Approximate values from a learned model for materials that may not exist

AuBi3GeS7 in P63 was studied in ML-DFT (r2SCAN), where its highest polar longitudinal frequency equals 397 cm-1.
Sr2AlSbO6 in Fm-3m was studied in ML-DFT (r2SCAN), where its highest polar longitudinal frequency equals 788 cm-1.
Within ML-r2SCAN+rVV10 and r2SCAN, V5Te12P5S8 in C2/c is found to have a highest polar longitudinal frequency of 536 cm-1.
Within ML-r2SCAN and r2SCAN+rVV10, Bi2Sr3BaO in I4mm is found to have a highest polar longitudinal frequency of 305 cm-1.
Bi2Ca6Ba3P4 in P2/m was studied in ML-r2SCAN and r2SCAN+rVV10, where its highest polar longitudinal frequency equals 319 cm-1.
MoHf2O7 in Cc was studied in ML-DFT (r2SCAN), where its highest polar longitudinal frequency equals 939 cm-1.
W4ZrHfO16 in C2/c was studied in ML-r2SCAN and r2SCAN+rVV10, where its highest polar longitudinal frequency equals 1019 cm-1.
Within ML-DFT (r2SCAN), BaY2ZnS5 in I4/mcm is found to have a highest polar longitudinal frequency of 390 cm-1.
Within ML-DFT (r2SCAN), CaMgGe2O6 in R-3 is found to have a highest polar longitudinal frequency of 784 cm-1.
CrSiSe3 in R-3 was studied in ML-r2SCAN+rVV10 and PBEsol+U, where its highest polar longitudinal frequency equals 481 cm-1.
Within ML-r2SCAN and HSE06, MoCuKAsO7 in P-1 is found to have a highest polar longitudinal frequency of 951 cm-1.
Within ML-r2SCAN and HSE06, double perovskite OsSm2LiO6 is found to have a highest polar longitudinal frequency of 704 cm-1.